Machine-learning estimates, not calculations

According to ML-r2SCAN meta-GGA, beryllium hopping between interstitial positions in diamond-cubic Si (space group Fd$\bar{3}$m, no. 227) (q = 0) has a migration barrier of 0.62 eV. According to ML-r2SCAN meta-GGA, diffusion of carbon-site hafnium via carbon vacancies in 4H-SiC (space group P6$_{3}$mc, no. 186) (q = 0) has a migration barrier of 4.96 eV.